Surrogate-model predictions

[ML-HSE06] bulk 2H-MoS2, complex of the K_Mo substitutional defect and Fe at an interstitial site at nearest-neighbour separation: pair binding energy at total charge 0 = 1.69 eV
[ML-estimated HSE06] rhombohedral LaAlO3, C at a site normally held by O immediately neighbouring a vacant La site (remark: shallow levels aren't counted): (+5/+3) level measured from the valence band maximum = 0.41 eV
[surrogate HSE06] θ-Al2O3, As replacing an Al atom paired with Zr in place of one Al atom (remark: shallow levels aren't counted): -1/-2 level, VBM-referenced = 6.13 eV
[ML-predicted HSE06] h-BN (space group P63/mmc), one P atom in place of a host B atom directly beside Re on the B sublattice (remark: shallow levels aren't counted): ε(+4/+3) − E_V = 0.61 eV
[ML-estimated HSE06] crystalline InGaZnO4, with Ga and Zn ordered in rows, Si substituting for Ga directly beside substitutional Ti on the Zn site: binding energy associated with Si_Ga(+1) + Ti_Zn(+2) → Si_Ga–Ti_Zn(+3) = -0.48 eV
[ML-predicted HSE06] zinc-blende GaSb, Se interstitial [+2]: migration barrier = 1.19 eV
[estimated HSE06] 4H-SiC (space group P63mc), nearest-neighbour configuration of an extra H atom between lattice sites and Na substituting for Si: association energy for Na_Si(0) + H_i(+1) → Na_Si–H_i(+1) = 1.76 eV
[surrogate HSE06] β-Ga2O3 (space group C2/m), Nb on the Ga site next to substitutional Y on the Ga sublattice: charge-neutral pair binding energy = 0.12 eV
[estimated r2SCAN] fluorite CaF2, Br atom at an interstitial site in charge state +3: activation energy for migration = 1.83 eV
[ML-HSE06] Si2N2O (space group Cmc21), Sc in place of one Si atom beside As on the O site (remark: shallow levels aren't counted): +1/0 transition level relative to the CBM (downward) = 4.83 eV
[surrogate HSE06] wurtzite GaN, Mn_i defect and the V_N defect on neighbouring sites: energy lowering upon pairing, v_N(0) + Mn_i(0) → v_N–Mn_i(0) = 2.13 eV
[ML-HSE06] monoclinic HfO2, Ag on Hf's site next to interstitial N (remark: shallow levels aren't counted): energy of the -2/-4 transition below the conduction band bottom = 2.13 eV
[ML-predicted HSE06] In2O3, interstitially diffusing Mo [+2], bixbyite: activation energy for migration = 1.67 eV
[estimated HSE06] 2H-WSe2, substitutional Cl on the Se site paired with B at a site normally held by W at nearest-neighbour distance: pair binding energy (B_W(-1) + Cl_Se(+1) → B_W–Cl_Se(0)) = 0.93 eV
[ML-HSE06] β-Si3N4, sulfur atom occupying a nitrogen site beside a hafnium atom occupying a silicon site: charge-conserving binding energy for Hf_Si(-1) + S_N(-1) → Hf_Si–S_N(-2) = 0.69 eV
[ML-predicted HSE06] rutile SnO2, nearest-neighbour pair of the Na_i defect and C substituting for O: reaction energy gain for C_O(-1) + Na_i(+1) → C_O–Na_i(0) = 0.48 eV
[ML-HSE06] alpha-quartz SiO2 (space group P3221), Na atom occupying a Si site next to substitutional Te on the O sublattice: binding energy (positive if they attract) (between neutral defects) = 6.14 eV
[ML-HSE06] wurtzite AlN, complex of La at a site normally held by Al and P at a site normally held by N at nearest-neighbour separation (remark: shallow levels aren't counted): energy of the +4/+3 transition below the conduction band bottom = 5.23 eV
[ML-estimated HSE06] wurtzite ZnO, Be_Zn substitutional defect and a single Zn vacancy side by side (remark: shallow levels aren't counted): energy of the 0/-1 transition above the valence band top = 0.77 eV
[ML-estimated HSE06] zinc-blende GaAs, scandium replacing a gallium atom next to the gallium vacancy: fixed-charge binding energy for Sc_Ga(0) + v_Ga(0) → Sc_Ga–v_Ga(0) = 0.14 eV
[ML-HSE06] C (space group Fd-3m), sodium interstitial beside magnesium substituting for carbon: pair binding energy at total charge -1 = 3.44 eV
[ML-predicted hybrid DFT (HSE06)] zircon-type HfSiO4, interstitial vanadium atom paired with a Ga dopant on a Hf site: pair binding energy (> 0 is attractive) for neutral pair from neutral constituents = 5.8 eV
[ML-predicted HSE06] diamond cubic Si (space group Fd-3m), complex of N substituting for Si and a Fe atom at an interstitial site (remark: shallow levels aren't counted): 0/-1 transition level relative to the CBM (downward) = 0.04 eV
[ML-predicted r2SCAN] InGaAs2 (space group P-4m2), migration of interstitial Pt, ordered zinc-blende, charge +2: long-range migration barrier = 0.69 eV